Rough figures, taken from calculations and perturbed at random

approximate HSE06 gives N occupying one O site next to a vacancy on the O sublattice in polar orthorhombic HfO2 (remark: a level of N_O–v_O may be missing) a binding energy of the pair in charge state +3 of 0.45 eV.